# Predictions of a model fitted to DFT for materials that may not exist (not first-principles results)

We ran ML-r2SCAN+rVV10 with HSE06 band edges on a film of V(110) on Cu₂S(102) (remark: this method failed a lab check) and found that its E_c − E_F at the interface is 0.62 eV.
We ran ML-DFT-r2SCAN on Ca₆TaGa₂FeAs₂O₁₈ (space group #14) (300 K) and found that its k_L (no isotope scattering) is 4.8 W/m·K.
We ran ML-DFT-HSE06 on amorphous Si48La47Sr5 oxynitride with 34% N (remark: a learned potential made the glass) and found that its estimated band gap (tail states included) is 4.04 eV.
We ran ML-r2SCAN+rVV10 with HSE06 band edges on a film of Ti₅Si₄(001) on Cs₂S(100) (remark: this method failed a lab check) and found that its E_c − E_F at the interface is 0.86 eV.
When a tellurium-on-gallium antisite (Te_Ga) in chalcopyrite AgGaTe₂ is calculated with ML-DFT-HSE06 (remark: further charges may be stable), the (0/1-) defect level above the top of the valence band is 0.65 eV.
When CeNi₃ intermetallic (space group #221) is calculated with ML-DFT-r2SCAN, the electrical resistivity at 300 K is 18.1 μΩ-cm.
When amorphous 78SiO₂–9.8B₂O₃–6.7Y₂O₃–5.5P₂O₅ (mol%) is calculated with ML-r2SCAN+rVV10 (remark: a learned potential made the glass), the formation energy is -2.94 eV/atom.
When Ca₃Ga₃Al₈ intermetallic (space group #71) is calculated with ML-DFT-r2SCAN, the E_f is -0.27 eV/atom.
We ran ML-DFT-r2SCAN on Bi₈Ge₅SiO₂₄ (space group #82) and found that its E_f is -1.68 eV/atom.
We ran ML-DFT-r2SCAN on ScCu on ZnS(001) and found that its energy per unit interface area is -1.51 J/m2.
We ran ML-DD-r2SCANH with spin-orbit coupling on Rb₆Si₁₀O₂₃ (space group #38) and found that its estimated energy gap is 8.89 eV.
We ran ML-DFT-r2SCAN on CaAl2Ga2TeAs4 (space group R3m) (temperature: 300) and found that its isotopically pure average lattice thermal conductivity at 300 K (r2SCAN, BTE) is 10.7 W/m·K.
We ran ML-r2SCAN+rVV10 on the potassium mercury titanium sulfide K₂HgTiS₄ (space group #70) and found that its conduction-band effective mass is 2.28 m_e.
When an Al contact on N-terminated diamond(110) is calculated with ML-r2SCAN with HSE06 band edges (remark: this method failed a lab check), the E_c − E_F at the interface is 2.67 eV.
When amorphous 52WO₃–48TiO₂ (mol%) is calculated with ML-r2SCAN+rVV10 (remark: a learned potential made the glass), the E is 56 GPa.
When BAs(100) on GaSb(110) is calculated with ML-r2SCAN+rVV10 with HSE06 band edges, the valence band offset (BAs relative to GaSb) is -0.09 eV.
When K₃Be₄Zn₂P₂H₆N (space group #63) is calculated with ML-DFT-r2SCAN, the E_f is -0.43 eV/atom.
When the thallium cerium oxide Tl₂CeO₃ (space group #26) (300 K) is calculated with ML-DFT-r2SCAN, the k_L (no isotope scattering) is 1.24 W/m·K.
When a (101)-oriented surface of NbV₃Co₂Pd₂ intermetallic (space group #123) is calculated with ML-DFT-r2SCAN, the surface energy per unit area is 2.33 J/m2.
When the plutonium thorium beryllium nitride PuTh₂Be₃N₆ (space group #63) is calculated with ML-DFT-r2SCAN (remark: without LO-TO splitting), the highest phonon wavenumber at q = 0 (without LO–TO splitting) is 880 1/cm.
We ran ML-r2SCAN+rVV10 on LiBr(100)/MnF₂(100) (remark: this method failed a lab check) and found that its W_sep is 0.41 J/m2.
When I4/m Zr5Te4(110) on Fm-3m K2SnCl6(110) is calculated with ML-r2SCAN+rVV10 with HSE06 band edges (remark: this method failed a lab check), the E_c − E_F at the interface is 0.06 eV.
We ran ML-DFT-r2SCAN on the manganese niobium silicide MnNb₃Si₆ (space group #182) and found that its E_f is -0.46 eV/atom.
When BiY₁₃ intermetallic (space group #226) is calculated with ML-DFT-r2SCAN, the estimated energy gap is 0.00 eV.
When Rb2Cr4O7 (space group P-3m1) is calculated with ML-DFT-r2SCAN, the estimated energy gap is 2.30 eV.
We ran ML-DFT-r2SCAN on Zr₆₂B₃₁Nb₇ glass (remark: a learned potential made the glass; the modulus is about 15% above a fully relaxed glass's) and found that its E is 114 GPa.
When a-HfO₂ with a Ca₃Pt overlayer, interfacial oxygen 7 nm⁻² is calculated with ML-DFT-r2SCAN (remark: a learned potential made the glass), the unrelaxed work of separation is 3.01 J/m2.
We ran ML-DFT-r2SCAN on Ti₃Ru intermetallic (space group #223) and found that its electrical resistivity at 300 K is 98 μΩ-cm.
When Ba(110) on top of Pb-terminated PbTiO₃(100) is calculated with ML-r2SCAN+rVV10 (remark: this method failed a lab check), the W_sep is 1.11 J/m2.
When BiBO₃ (space group #167) (temperature: 300) is calculated with ML-DFT-r2SCAN, the isotopically pure average lattice thermal conductivity at 300 K (r2SCAN, BTE) is 2.88 W/m·K.
When amorphous Sb₃₃Se₆₇ is calculated with ML-r2SCAN+rVV10 (remark: a learned potential made the glass), the formation energy is -0.13 eV/atom.
We ran ML-r2SCAN+rVV10 with HSE06 band edges on nitrogen replacing oxygen (N_O) in tin oxide Sn₂O₃ (space group #148) (remark: further charges may be stable) and found that its (0/1-) defect level above the top of the valence band is 0.77 eV.